Surrogate-model predictions

Q: What does ML-HSE06 give for a complex of the P-on-Si substitution and an interstitial Ni atom at nearest-neighbour separation in diamond cubic Si in Fd-3m?
A: The binding energy of the pair in charge state +1 is -0.08 eV.

Q: What does estimated HSE06 give for the P-on-O substitution with one Nb atom in place of a host Hf atom as its nearest neighbour in monoclinic HfO2?
A: The binding energy, neutral complex from neutral partners is 2.35 eV.

Task: estimate the estimated HSE06 result for Mo on In's site next to interstitial O in CuAu-I ordered InGaAs2 (an ordered alloy).
Answer: charge-neutral pair binding energy 0.22 eV

Task: estimate the ML-estimated HSE06 result for one Hf atom in place of a host B atom immediately neighbouring Ge occupying one B site in zinc-blende BAs.
Answer: pair binding energy at total charge +1 -0.34 eV

Q: What does ML-HSE06 give for the Ca_Ga-V_O complex in β-Ga2O3?
A: The pair binding energy for a Fermi level at mid-gap is 1.34 eV.

Q: What does surrogate HSE06 give for the nearest-neighbour pair of N at a site normally held by P and a single Sn atom replacing In in zinc-blende InP?
A: The reaction energy gain for N_P(0) + Sn_In(+1) → N_P–Sn_In(+1) is -0.08 eV.

Q: What does estimated HSE06 give for a Te atom occupying a Sb site paired with W substituting for Ga in zinc-blende GaSb?
A: The charge-neutral pair binding energy is 0.63 eV.

Q: What does surrogate HSE06 give for Ca on La's site next to Cl on O's site in hexagonal La2O3?
A: The binding energy (positive if they attract) (Ca_La(-1) + Cl_O(+1) → Ca_La–Cl_O(0)) is 0.66 eV.

Task: estimate the estimated HSE06 result for a nearest-neighbor pair of Zn substituting for Si and a Ca_Si substitution in orthorhombic Si2N2O.
Answer: defect-pair binding energy for Ca_Si(0) + Zn_Si(-1) → Ca_Si–Zn_Si(-1) 1 eV

Q: What does surrogate HSE06 give for the Y_Ga-F_i complex in hexagonal GaN?
A: The energy lowering upon pairing, Y_Ga(0) + F_i(-1) → Y_Ga–F_i(-1) is 0.76 eV.

Task: estimate the ML-estimated HSE06 result for Mg on Ga's site next to Ta on Ga's site in zinc-blende GaAs.
Answer: charge-neutral pair binding energy 1.29 eV

Q: What does surrogate HSE06 give for a calcium atom occupying a boron site next to substitutional calcium on the boron sublattice in h-BN in P63/mmc?
A: The binding energy in the neutral charge state is 1.87 eV.